Crystal  Symmetry  Case  Method  Result
scandium tungsten molybdenum carbide ScW2Mo2C4  P6_3mc  (11-20) facet  ML-r2SCAN meta-GGA  workfunction 4.10 eV
Li2Mn3LaSc2O8  C2  -  ML-r2SCAN+U  estimated band-gap energy 2.35 eV
SrSnW2O8  I-4  -  ML-HSE06 hybrid DFT  estimated band-gap energy 3.74 eV
Cl8Fr2Na2Se  Pbcm  (100) facet  ML-r2SCAN+rVV10  E_vac − E_VBM 6.32 eV